Estimates, from a fitted model

# ML-estimated characteristic Debye temperature [kelvin]; ML-estimated highest phonon frequency [cm⁻¹]; ML-estimated formation enthalpy [eV/atom]; ML-estimated coefficient of linear thermal expansion [10⁻⁶/K]
Al4ReSi3 is 487 460 -0.23 10.1
Mg3Al2Si3Se12 is 255 480 -1.01 10.6
B2Mo0.82Nb0.18 is 765 890 -0.46 6.6
LuOs3B1.7Si0.3 is 332 650 -0.39 6.4
Ti2BSe is 526 610 -1.10 9.3
Ru3In14 is 225 220 -0.15 14.7
Ta2V3.3Si0.7 (P63/mmc) is 383 420 -0.28 7.5
Ni2Ge is 339 290 -0.31 14.7
BaNa2I4 is 137 150 -1.72 38.1
Ba2Ca3Al4 is 271 280 -0.29 17.9
Nb0.96Ta0.04GaNi2 is 240 230 -0.38 12.8
Gd3Mg10Hg6Pd6Pb3 is 192 250 -0.55 17.9
Hf3Eu3Al9Yb2 is 274 320 -0.43 14.2
YbCo6Ge6 is 431 350 -0.34 11.4
Sr1.96Ca0.04Mn3As2O2 is 266 420 -1.60 15.2
TaAlPd2 (Fm-3m) is 207 250 -0.59 12.0